Surrogate-model predictions

According to ML-estimated HSE06, Ta at a site normally held by Hf adjacent to W on the Hf sublattice in monoclinic HfO2 (P21/c) (remark: shallow levels aren't counted) has an energy of the +2/+1 transition below the conduction band bottom of 2.41 eV.